Estimated by a model fitted to DFT

m-hafnia, C–K complex (C_i–K_i)
functional: ML-HSE
binding energy (positive if they attract) (C_i(-3) + K_i(+1) → C_i–K_i(-2)): 1.34 eV